Estimates, from a fitted model

ML-estimated effective mass [m₀]:
Na₃Mg₂Cl₇ is 0.44
ZnCl is 0.52
ZnAlInO₄ (R3̄m) is 0.30
Co₂GaAlO₅ is 0.8
Al13C6N5 is 0.59
antimony monoiodide (SbI) is 0.22
Hf₂O₃Se is 1.2
In₃Mg₂Li₃SiGe₃ is 0.17